# A fitted model's guesses for real and hypothetical materials (not first-principles results)

Calculations on tetragonal Mo$_{5}$Ge$_{2}$Bi in I4/mcm with ML-DFT (r2SCAN) yield an unscreened plasma frequency of 3.69 eV.

Calculations on a (103)-oriented tetragonal AlCaEr$_{2}$O surface in P4/mmm with ML-DFT (r2SCAN) yield a specific surface energy of 1.21 J/m².

Calculations on monolayer tin selenide supported on PdBi$_{2}$ with ML-r2SCAN+rVV10 with HSE06 band edges (remark: this method failed a lab check) yield a Schottky barrier to the conduction band of 0.60 eV.

Calculations on B diffusion via vacancies in tetragonal Co$_{5}$Ta$_{3}$B$_{2}$ in P4/mbm (path: the easiest) with ML-r2SCAN on a learned potential's paths yield a diffusion energy barrier of 2.65 eV.